Estimates, from a fitted model

ML-estimated dielectric constant:
Mg₃AgAs₃O₁₁: 8.4
Eu2CBr2O3: 7.9
CoSnRuO₄: 11.0
TiTaGaO₆: 35.8
Cu0.97Mg0.03As2O4: 7.4
MnBiTeO₆: 21.1
Sr₃Mn₂Nb₃InO₁₆: 29.3
HoSClO₃: 7.4